Provenance: each value below was estimated by a machine-learned model emulating the named method, and none was calculated or measured. Some random noise has been added.

In this work, the defect-pair binding energy for the nearest-neighbour pair of Ag on the N sublattice and interstitial Sc in Si2N2O (Cmc21) (remark: all defects neutral) at the estimated HSE06 level is about 2.3 eV.
Within the estimated HSE06 approximation, the defect-pair binding energy (all species neutral, positive for attraction) for O occupying one Te site next to interstitial Cu in CdTe takes the value 0.2 eV.
For GaAs (F-43m) with a single Ag interstitial sitting right next to a single Be atom replacing Ga, estimated HSE06 gives the binding energy (cost of moving the two defects far apart, all species neutral) as 1.60 eV.
Within estimated HSE06, the pairing energy (isolated neutral defects minus neutral pair, positive if bound) for β-Si3N4 containing Cd at a site normally held by Si and Sc substituting for Si as nearest neighbours comes to 0.0 eV.
Within the estimated HSE06 approximation, the pair binding energy for one Zr atom in an interstitial position directly beside the La-on-Mo substitution in bulk 2H-MoS2 (remark: all defects neutral) takes the value 2.1 eV.
Evaluating the pair binding energy (neutral charge states, negative if unbound) for a defect pair in 4H-SiC with interstitial W next to interstitial Hf with estimated HSE06 gives 2.94 eV.
Method: estimated HSE06; property: defect-defect binding energy; structure: θ-Al2O3 containing interstitial Pd and an interstitial Ni atom as nearest neighbours (remark: all defects neutral); value: 1.37 eV.
Note that the estimated HSE06 pair binding strength (energy by which the neutral pair lies below its separate neutral constituents) for one In atom in place of a host B atom with a vacant As site as its nearest neighbour in BAs (F-43m) is 3.64 eV.
If estimated HSE06 is used for an extra F atom between lattice sites in the first coordination shell of the Ta-on-B substitution in zinc-blende BAs, the resulting neutral-state binding energy is 3.25 eV.
The predicted pair binding energy (neutral charge states, negative if unbound) for the nearest-neighbour configuration of substitutional S on the C site and a single Pd interstitial in 3C-SiC, using estimated HSE06, is about 1.1 eV.
Based on estimated HSE06, the neutral binding energy (referenced to the two isolated neutral defects, positive if pairing is favoured) for the nearest-neighbour pair of Te substituting for O and Ga occupying one Ti site in TiO2 (P42/mnm) is estimated at about 1.1 eV.
The estimated HSE06 value of the neutral-pair binding energy for the nearest-neighbour configuration of S at a site normally held by O and one vanadium atom in place of a host Ti atom in anatase TiO2 is 0.1 eV.
